formula	symmetry	case	method	mean lattice thermal conductivity with one isotope of each element at 300 K by the Boltzmann equation in r2SCAN [W/(m K)]
monoclinic Ge3B6As4P	Cc, No. 9	temperature: 300	ML-r2SCAN+rVV10	91
trigonal Mg2Ga2Se4S	P-3m1, No. 164	-	ML-r2SCAN+rVV10	5.0